{"formula": "SrMg(TeO3)2", "sg": "Pnma", "case": "temperature: 300", "xc": "ML-DFT-r2SCAN", "mean κ_lat at 300 K with no phonon–isotope scattering (r2SCAN phonon BTE) [W/mK]": 1.41}
{"formula": "MnRaSbF", "sg": "P4/nmm, no. 129", "case": "for T = 300 K", "xc": "ML-r²SCAN+rVV10", "lattice thermal conductivity κl in the absence of isotopic disorder [W/mK]": 4.7}